Predictions of a model fitted to DFT for known or invented materials (not simulated directly):

ML-DFT (r2SCAN) run on Nb4Mo5Y in P4/mmm finished: reflectance at the dip minimum = 53.9 %
ML-DFT (r2SCAN) run on Ti3Ni4In in P4/mmm finished: reflectance at the dip minimum = 42.7 %
ML-DFT (r2SCAN) run on ZrPtMo2 in P4/mmm finished: reflectance at the dip minimum = 54.0 %
ML-r2SCAN+rVV10 run on Rh2KCsO2 in P-3m1 finished: reflectance at the dip minimum = 28.1 %
ML-DFT (r2SCAN) run on Ta4C5 in I4/m finished: reflectance at the dip minimum = 39.4 %
ML-DFT (r2SCAN) run on Ga2Pd2Y in I4/mmm finished: reflectance at the dip minimum = 31.0 %
ML-DFT (r2SCAN) run on Zn4Ni2Ti5 in I4/mmm finished: reflectance at the dip minimum = 48.6 %
ML-DFT (r2SCAN) run on HfRhAs in P-62m finished: reflectance at the dip minimum = 44.0 %
ML-DFT (r2SCAN) run on Ru2Ga13Zn3Mn4 in Cm finished: reflectance at the dip minimum = 52.7 %
ML-DFT (r2SCAN) run on IrNiMo in Imm2 finished: reflectance at the dip minimum = 62.1 %
ML-DFT (r2SCAN) run on ZnRh5Ge6 in Immm finished: reflectance at the dip minimum = 46.1 %
ML-DFT (r2SCAN) run on InNiSc in Fddd finished: reflectance at the dip minimum = 47.8 %
ML-DFT (r2SCAN) run on Y2ScZnAl3Si2 in Amm2 finished: reflectance at the dip minimum = 52.5 %
ML-DFT (r2SCAN) run on Ba2Au3ZnIn4 in P-4m2 finished: reflectance at the dip minimum = 49.7 %
ML-DFT (r2SCAN) run on Au10Mo3Sn18Ni12V2 in C2/m finished: reflectance at the dip minimum = 52.6 %
ML-DFT (r2SCAN) run on Ti3GaIr4 in R3 finished: reflectance at the dip minimum = 50.7 %